In place of calculations or measurements, all entries below give a machine-learned model's estimate of what the named method would yield. Some random noise has been added.

The predicted binding energy (separated minus paired, all defects neutral) for Mg substituting for Sr directly beside the Se_O substitutional defect in SrTiO3, using ML-predicted HSE06, is 1.6 eV.
Result for ZrO2 with C occupying one Zr site sitting right next to Te on the O sublattice, ML-predicted HSE06 level, binding energy (separated minus paired, all defects neutral): about 1.50 eV.
Q: What is the ML-predicted HSE06 binding energy (cost of moving the two defects far apart, all species neutral) for the vanadium-on-Mo substitution paired with a single Fe adatom at nearest-neighbour distance in monolayer MoSe2? A: about 2.23 eV.
For the Te_S substitutional defect next to the Ag interstitial in WS2 (P63/mmc), the binding energy (cost of moving the two defects far apart, all species neutral) at the ML-predicted HSE06 level of theory is 0.3 eV.
With ML-predicted HSE06, the pair binding energy (neutral charge states, negative if unbound) for a defect pair in bulk hexagonal BN with Pd on the B sublattice next to Si on the N sublattice is about 5.1 eV.
Evaluating the defect-pair binding energy for a single Au interstitial in the first coordination shell of one Pt atom in an interstitial position in anatase TiO2 (remark: all defects neutral) with ML-predicted HSE06 gives 2.0 eV.
The ML-predicted HSE06 defect binding energy (pair and separate parts all uncharged, positive means bound) for a pair of adjacent defects in zinc-blende GaP comprising a single Ni atom replacing Ga and a vacant Ga site is 0.1 eV.
With the ML-predicted HSE06 functional, the neutral-pair binding energy (positive when the pair is more stable than its separate neutral parts) for a complex of the Ni-on-Ti substitution and Al substituting for Sr at nearest-neighbour separation in SrTiO3 works out to 3.2 eV.
For the 1NN complex of the Re-on-Zr substitution with P substituting for O in ZrO2, the pair binding strength (energy by which the neutral pair lies below its separate neutral constituents) at the ML-predicted HSE06 level of theory is 2.13 eV.
The ML-predicted HSE06 data give the binding energy (drop in energy from two distant neutral defects to one neutral pair) for the 1NN complex of the Ni interstitial with the Y-on-Zn substitution in ZnTe as 0.7 eV.
Modelling the W_N substitutional defect in the first coordination shell of the H_i defect in Si2N2O with ML-predicted HSE06, one finds that the binding energy (cost of moving the two defects far apart, all species neutral) is 3.9 eV.
Note that the ML-predicted HSE06 binding energy (cost of moving the two defects far apart, all species neutral) for the first-neighbour pair formed by substitutional Bi on the Si site and an interstitial vanadium atom in Si3N4 is 1.56 eV.
